# Output of a DFT surrogate for real and hypothetical materials

Within ML-HSE06, arsenic substituting for silicon (As_Si) in Sb4Si3 (P-43m, #215) (remark: further charges may be stable) is found to have a transition level above valence band (0/-1) of 0.5 eV.
Within ML-r2SCAN, a (010)-oriented Fe2LiO3 surface (Pnna, #52) is found to have a surface energy of 0.9 J/m².
the In3Sb–a-ZrO2 interface was studied in ML-r2SCAN (remark: a learned potential made the glass), where its unrelaxed work of separation equals 0.5 J/m².
Manganese vacancy migration in Mn3Rh (P63/mmc, #194) (path: the easiest) was studied in ML-r2SCAN on a learned potential's paths, where its migration barrier equals 0.8 eV.
Within ML-HSE06, Al2Hg3In6P2S20 (P-3m1, #164) is found to have an electronic permittivity of 5.6.
a (001)-oriented Au2Be surface (I4/mmm, #139) was studied in ML-r2SCAN, where its surface energy equals 1.0 J/m².
Na2NiSn3I6Br4 (I212121) (at 300 K) was studied in ML-r2SCAN, where its isotopically pure lattice thermal conductivity equals 0.30 W/(m K).
Within ML-r2SCAN+rVV10, a neutral terbium vacancy (V_Tb) in GaSTb2 (I41/amd, #141) (Tb-rich regime) is found to have a formation energy of 3.7 eV.
Within ML-r2SCAN+rVV10, O7Pd2Si (Cc, #9) is found to have a predicted band gap of 0.1 eV.
Within ML-r2SCAN+rVV10, Cl35Lu9Po5Sc6 (P3m1, #156) is found to have a predicted band gap of 1.3 eV.
Within ML-r2SCAN with HSE06 band edges, germanium substituting for arsenic (Ge_As) in AsLaOZn (P4/nmm, #129) (in the growth regime where the defect forms most readily) (remark: further charges may be stable) is found to have a formation energy with Fermi level in mid gap of 0.6 eV.
Mo5C3 (P63/mcm) was studied in ML-r2SCAN, where its resistivity at 300 K equals 75 μΩ cm.
Within ML-r2SCAN, a Nb6C5 contact on Ge (110) is found to have an interface energy of 1.1 J/m².
Within ML-r2SCAN, Ba12Zn6Ag3Pt10Au2 (Pmm2) is found to have a plasma frequency of 2.6 eV.
MoSc5 (R-3m, #166) was studied in ML-r2SCAN, where its bulk modulus equals 65 GPa.
Within ML-r2SCAN, a (010)-oriented N2O3Si3 surface (Cc, #9) is found to have an ionization potential of 6.7 eV.
Within ML-HSE06, SrAl2TeO6 (C2/c) is found to have an electronic permittivity of 3.2.
Within ML-r2SCAN+rVV10, Al2Hg3S6 (R3, #146) is found to have a hole mass of 1.5 m_e.
Arsenic substituting for germanium (As_Ge) in silver metagermanate (P212121, #19) was studied in ML-r2SCAN with HSE06 band edges (remark: further charges may be stable), where its transition level above valence band (+1/0) equals 1.2 eV.
The (001) surface of CaLaPd4Ge2Si2 (P4/mmm) was studied in ML-r2SCAN, where its work function equals 2.4 eV.
Carbon substituting for tellurium (C_Te) in O4SeTe (Cc, #9) (in the growth regime where the defect forms most readily) was studied in ML-r2SCAN with HSE06 band edges (remark: further charges may be stable), where its formation energy with Fermi level in mid gap equals 2.6 eV.
Within ML-r2SCAN with HSE06 band edges, lanthanum substituting for calcium (La_Ca) in calcium cyanamide (R-3m, #166) (remark: further charges may be stable) is found to have a transition level above valence band (0/-1) of 4.2 eV.
Within ML-r2SCAN+rVV10, amorphous Si69C15N11B5 at 2.329 g/cm³ (remark: a learned potential made the glass) is found to have a Young's modulus of 136 GPa.
Within ML-r2SCAN+rVV10, amorphous La96Ba4 oxide (remark: a learned potential made the glass) is found to have a formation energy of -3.6 eV/atom.